Output of a DFT surrogate for known or invented materials:

Q: What does ML-DFT-r2SCAN give for Y3CrGeS7 in P63, hexagonal?
A: The mean electron mass is 2.24 electron masses.

Task: estimate the ML-r2SCAN+rVV10 result for C12H12SrNO3S in P21, monoclinic.
Answer: mean electron mass 7.1 electron masses

Q: What does ML-DFT-r2SCAN give for NiIn2HfO6 in R3?
A: The mean electron mass is 0.33 electron masses.

Task: estimate the ML-DFT-r2SCAN result for CaGe7N10 in Pc, monoclinic.
Answer: mean electron mass 0.30 electron masses